# Values estimated by a neural network for possibly hypothetical materials

compound & method & remark & density [g/cm³] \\
\hline
Si–Ba–Zr–O–N glass (21.2 at.% Si, 14.4 at.% Ba, 4.4 at.% Zr, 48.6 at.% O and 11.4 at.% N) & ML-r2SCAN+rVV10 & a learned potential made the glass & 4.16 \\